Rough figures, taken from calculations and perturbed at random

| Formula | Space group | System | Functional | Remark | Result |
|---|---|---|---|---|---|
| alpha-Al2O3 | R-3c | C on O's site next to C on O's site | approximate HSE06 | a level of C_O–C_O may be missing | binding energy (positive if they attract) (C_O(0) + C_O(+1) → C_O–C_O(+1)) 4.88 eV |
| wurtzite GaN | P63mc | Sc_Ga-V_Ga complex | approximate HSE06 | Sc_Ga–v_Ga can rearrange into a lower defect | pair binding energy at total charge -2 0.15 eV |
| monoclinic HfO2 | - | Ca_Hf substitutional defect immediately neighbouring one Ta atom in place of a host Hf atom | approximate HSE06 | the host may rearrange around Ca_Hf–Ta_Hf(+1) | energy of the +1/-1 transition above the valence band top 1.35 eV |
| 4H-SiC | P63mc | nearest-neighbor pair of the C vacancy and As at a Si site | approximate HSE06 | - | transition level above valence band (+2/+1) 0.45 eV |